Estimates, from a fitted model

For each compound: ML-estimated band-gap energy [eV]; ML-estimated formation enthalpy [eV atom⁻¹]
Eu3Ce4S9 = 1.61, -2.43
CuGa$_4$SnS$_8$ = 2.21, -0.79
Tl$_{0.03}$Ag$_{0.97}$Cd$_2$AlSe$_4$ = 1.85, -0.70
Li$_{4.4}$Al$_{0.6}$TeO$_6$ = 4.96, -2.22
La$_{0.6}$Y$_{0.4}$BrO = 5.32, -3.33
La$_{0.32}$Al$_{0.32}$In$_{0.13}$Ga$_{0.23}$N = 2.97, -1.19
Ba4Ta2SeO12 = 3.81, -2.88
K0.08Li0.92Ag3O2 = 1.72, -0.64